TmSc3O6 (R3m), Sc and Tm on each other's sites, charge: 0
functional: ML-r2SCAN
energy cost of swapping two nearby atoms: -0.18 eV

Sc5TiIn15Ni3 (Cmmm)
functional: ML-r2SCAN
shear modulus of elasticity: 40.7 GPa